compound & functional & remark & per-atom formation energy [eV/atom] \\
\hline
amorphous Sr79Si21 oxide & ML-DFT (r2SCAN) & a learned potential made the glass & -3.05 \\